Estimates only: a machine-learned model predicted what each named method would give, and no value below is a calculation or measurement. Some random noise has been added.

The short answer is that the ML-HSE06 E$_{bind}$ (positive means attraction) for neutral pair from neutral constituents for Bi on Si's site next to interstitial Sc in zinc-blende SiGe (F-43m, an ordered alloy) is 0.05 eV.
With ML-HSE06, the total complex binding energy (summed formation energies of the neutral constituents minus that of the neutral cluster) for a monovacancy with two B and two Sb substituted in its first shell in germanium (Ge) is 3.76 eV.
Applied to Nb on Si's site next to Ru on Si's site in diamond cubic Si (Fd-3m), ML-HSE06 gives the binding energy (positive if they attract) (between neutral defects) as about 2.4 eV.
For reference, the ML-HSE06 binding energy (positive if they attract) (between neutral defects) for the Ta-Ta pair (Ta_Ge–Ta_i) in diamond-cubic germanium (Fd-3m, no. 227) is 2.0 eV.
System: In on Ge's site next to interstitial Li in zinc-blende SiGe (F-43m, an ordered alloy); functional: ML-HSE06; binding energy (positive if they attract) (between neutral defects): 1.8 eV.
In ML-HSE06, the E<sub>bind</sub> (positive means attraction) for neutral pair from neutral constituents associated with a beryllium-for-silicon substitution complexed with sulfur in an interstitial position in zinc-blende Si<sub>0.5</sub>Ge<sub>0.5</sub> (ordered arrangement of the alloy atoms) is 1.6 eV.
